Crystal, Space group, Case, Theory, Remark, Result
NaHf₄Sb₅, Immm, "neutral missing antimony atom (v_Sb), Sb-rich growth conditions", ML-r2SCAN meta-GGA, -, formation enthalpy 2.42 eV
GaBO₃ (gallium borate), R3̄c, interstitial hydrogen atom (Hᵢ), "an ML model of the study of a defect (r²SCAN, against HSE06's band edges)", further charges may be stable, mid-gap defect formation energy in the most favourable chemical-potential limit 1.45 eV
NbO(AsO₄), P4/n, selenium substitutional on arsenic (Se_As), ML-r²SCAN with HSE06 band edges, further charges may be stable, transition level ε(+/0) measured from the VBM 3.75 eV
CaCuO₂ (101̄1), P6₃/mmc, from the bulk band edges, ML-r2SCAN meta-GGA, -, ionization potential (IP) 3.38 eV
PuIn₄BiH₁₂, Pnma, -, ML-r²SCAN+rVV10, -, predicted band gap 0.28 eV
S₀.₅₆Si₀.₄₄ glass, -, -, ML-HSE06 hybrid DFT, a learned potential made the glass, predicted energy gap excluding band tails 3.13 eV
Te₀.₅₅S₀.₃₅Ge₀.₁ glass, -, -, ML-r²SCAN+rVV10, a learned potential made the glass, density (d) 4.59 g/cm^3
AgGe2Sb3, Imm2, (010) surface, ML-r²SCAN+rVV10, -, E_surf 0.54 J m⁻²
RaSn₂O₃ (310), I4₁/amd, from the bulk band edges, ML-HSE06 hybrid DFT, -, ionization potential (IP) 4.19 eV
Mo in Ti at 750 K, -, -, ML-r2SCAN meta-GGA, -, free energy of grain boundary segregation -0.41 eV
W2Se5, Pmmn, "(010) surface, from the bulk band edges", ML-HSE06 hybrid DFT, -, ionization potential (IP) 5.34 eV
Ag₅P₂S₇, Cc, "neutral missing silver atom (v_Ag), Ag-rich growth conditions", ML-r2SCAN meta-GGA, -, formation enthalpy 0.62 eV
Nb₂PdSe₂S₄, C2/m, -, ML-r²SCAN+rVV10, -, predicted band gap 0.00 eV
Sr₂BiMnO₆, Fm3̄m, -, ML-r²SCAN+U, -, bare plasma frequency ω_pl 2.68 eV
amorphous Ba58C28In8H6 at 2.340 g/cm³, -, -, ML-r²SCAN+rVV10, a learned potential made the glass, energy of formation from the elements -0.21 eV atom⁻¹
Co2Sn3, P63/mmc, -, ML-r2SCAN meta-GGA, -, bulk modulus K 95 GPa
CuMgCdInTe4, I-4, -, ML-r²SCAN+rVV10, -, formation enthalpy -0.53 eV atom⁻¹
CdSi₂O₅, Cmcm, "silicon-on-cadmium antisite (Si_Cd), in the growth limit that most favours this defect", ML-r²SCAN with HSE06 band edges, further charges may be stable, defect formation energy with E_F halfway between the VBM and CBM 1.17 eV
rhombohedral InSe (0001) with a TaN (101̄0) (P6̄m2) overlayer, -, -, ML-r²SCAN+rVV10 with HSE06 band edges, this method failed a lab check, electron barrier height 0.90 eV
Pa₂RhGa₈, P4/mmm, -, ML-r2SCAN meta-GGA, -, formation enthalpy -0.52 eV atom⁻¹
amorphous Zr57Sr18Al16La9 oxynitride with 38% N, -, -, ML-r²SCAN+rVV10, a learned potential made the glass, density (d) 5.02 g/cm^3
HfReAs, P31m, -, ML-r²SCAN+rVV10, -, predicted band gap 0.00 eV
PtGa, Pnma, -, ML-r2SCAN meta-GGA, -, elastic shear modulus 46.7 GPa
Ca₂RuO₄ (dicalcium ruthenate), Pbca, "Ca–Ru exchange defect, charge: 0", ML-r2SCAN meta-GGA, -, E_f (close antisite pair) 2.65 eV